Estimates, from a fitted model

# ML-estimated fundamental gap [eV]; ML-estimated Debye θ [K]
SrFeGeH (P3m1) is 0.52 315
Cd0.14Ga0.86Sb0.8Te0.2 is 0.83 238
Tl2Ga2S5 is 2.47 184
Li6NI2.8Br0.2 is 3.06 242
CuGeSe2 is 1.25 240
CsAsS2 is 2.63 141
RbCoO2 is 1.40 308
Cd0.16Hg0.84Te is 0.14 139
tetragonal BeTe4Zn3 (#121) is 2.59 246
RbNb3(OsO6)2 is 1.51 350
LiNb0.75Ta2.25Se2O12 is 3.77 338
TiBr4O12 is 3.67 273
Na0.03Li0.97Cu2O4 is 0.99 433
Ge2Sb2Te4S is 0.65 189
Ba2GaTbTe5 is 1.08 172
rhombohedral Ba3La0.98Eu0.02Nb3O12 (#148) is 4.13 381